These calculated values have been blurred a little, so none is exact

A nearest-neighbor pair of a Ta atom occupying a Hf site and substitutional Al on the Hf sublattice in ferroelectric orthorhombic HfO2 was studied in approximate HSE06 (remark: some electrons of Al_Hf–Ta_Hf(-3) may be the host's own), where its ε(-2/-3) above the valence band maximum equals 5.29 eV.

Interstitial N beside C on the Si site in 4H-SiC was studied in approximate HSE06 (remark: C_Si–N_i(+2) can rearrange into a lower defect; the host may rearrange around C_Si–N_i(+2); C_Si–N_i(+1) can rearrange into a lower defect; the host may rearrange around C_Si–N_i(+1); C_Si–N_i can rearrange into a lower defect), where its position of the +2/+1 level above the VBM equals 0.41 eV.

Within approximate HSE06, a nearest-neighbor pair of nitrogen substituting for boron and boron on the nitrogen site in h-BN is found to have a transition level for 0/-2 relative to the VBM of 2.66 eV.

Li on Al's site next to Mg on Al's site in wurtzite AlN (P63mc) was studied in approximate HSE06, where its position of the -1/-2 level above the VBM equals 1.65 eV.

Within approximate HSE06, Cl on O's site next to Ta on Zr's site in monoclinic ZrO2 is found to have a +1/0 level, VBM-referenced of 4.54 eV.

F substituting for N as a nearest neighbour of a single H interstitial in wurtzite GaN was studied in approximate HSE06, where its energy of the +3/+1 transition above the valence band top equals 0.9 eV.

Within approximate HSE06, Y on Ge's site in quartz-type GeO2 (remark: Y_Ge can rearrange into a lower defect; the host may rearrange around Y_Ge(+1); the host may rearrange around Y_Ge(+2); a lower state of Y_Ge(+2) may be missing) is found to have a ε(+2/+1) referenced to the valence band edge of 0.53 eV.

N on the O site paired with Si substituting for Hf in HfZrO4 (Pc) (an ordered alloy) was studied in approximate HSE06, where its (+2/-1) level measured from the valence band maximum equals 1.85 eV.

Within approximate HSE06, the O vacancy as a nearest neighbour of a single C atom replacing O in cubic In2O3 (remark: C_O–v_O(+8) may not be converged; C_O–v_O(+6) may not be converged; the host may rearrange around C_O–v_O(+8)) is found to have a thermodynamic +8/+6 level above the valence band of 0.75 eV.